ML estimates (not simulated directly)

1. CaAl2TeO6 (C2/c, No. 15): ML-r²SCAN highest LO frequency of the IR-active modes 917 1/cm